Output of a DFT surrogate for possibly hypothetical materials:

Within ML-DFT-r2SCAN, the (0001) face of Cr3 Se8 in R3̄ is found to have a work function φ of 5.45 eV.
a-W₄₄Mg₄₄N₁₂ was studied in ML-DFT-r2SCAN (remark: a learned potential made the glass), where its mass density equals 8.84 g/cc.